Estimates, from a fitted model

For each compound: ML-estimated energy gap [electronvolts]; ML-estimated polycrystalline bulk modulus [GPa]; ML-estimated melting point [K]; ML-estimated volume per atom [Å³]
Zr0.97Hf0.03O2 = 5.3 180 2785 11.44
Ge0.25Sn0.75Se2 = 1.7 22 908 28.4
I-42m Zn0.41Mn0.59Ga2Se4 = 2.4 47 1277 24.4
BiCu2KS4 = 1.2 42 889 23.0
Ba0.96Ni0.04Ga4Se7 = 2.6 41 1292 26.0
Pb2CuIn4Pr2S12 = 1.6 53 1236 22.8
CsSnCl2.96Br0.04 = 2.7 21 642 34.1
K6ZnSi2Ni2O10 = 3.7 60 1379 15.49
Tl4Pb0.9Cd0.1Se3 = 0.45 31 913 28.9
HfGd2S5 = 1.5 90 1881 20.3
AlInTl2Te4 = 1.0 21 1053 31.6
Na6Hf10O23 = 5.4 130 2151 12.64
LiCsS = 3.7 23 1083 26.5
Na4CdSn2Se6 = 1.9 28 925 26.2
K0.8Cs0.2SrPS4 = 3.8 23 1159 26.5
Cs1.95Rb0.05KCuF6 = 3.0 35 964 18.17
CuIn0.18Sb0.82Se2 = 1.0 43 857 23.6
I4_1/a LiLaW1.96Te0.04O8 = 4.5 90 1505 13.25
C0.8B0.2 = 2.8 300 2193 6.87
Li1.2Na0.8RuO3 = 0.13 100 1227 9.86
Tm0.2Y0.8SbPt = 0.17 120 1941 23.0
NaGdSe2 = 3.0 40 1669 26.1
SrCd0.7Hg0.3MoS4 = 2.0 43 1263 23.6
Ca2SrS2Cl2 = 4.5 47 1513 25.4